Q: What does ML-r2SCAN meta-GGA give for ScHfAg6 (space group Pmm2)?
A: The imaginary part of the dielectric function at 633 nm is 15.

Task: estimate the ML-r2SCAN+U result for AlMo5O9 (space group P2/c).
Answer: vibrational free energy at 1000 K -188 meV per atom